Predictions of a model fitted to DFT for possibly hypothetical materials

Ca2Y2Zn3Ge2Pt3 in Pmm2 by ML-r2SCAN → E_form -0.89 eV atom⁻¹
La4As2O4Se5 in P-4m2 by ML-HSE06 → electronic contribution to the dielectric constant 7.82
(11-20)-oriented K6NpO6 surface in R-3 by ML-r2SCAN+D4 → ionization potential 2.46 eV
Ga(010)/InTaO4(010) interface by ML-r2SCAN+rVV10 (remark: this method failed a lab check) → work of separation (WoS) 1.21 J/m^2